ML estimates for materials that may not exist (not calculations)

We ran ML-r²SCAN on Zr2MnRh (P4/mmm) and found that its plasma frequency is 3.99 eV.

When Ce2Al3Ge6 (Cmcm) is calculated with ML-r²SCAN, the plasma frequency is 2.55 eV.